Estimated by a model fitted to DFT

[ML-predicted HSE06 hybrid DFT] 4H-SiC (P63mc), Be on Si's site next to Se on Si's site: association energy for n-type limit, E_F = E_c (isolated defects minus complex) = 0.42 eV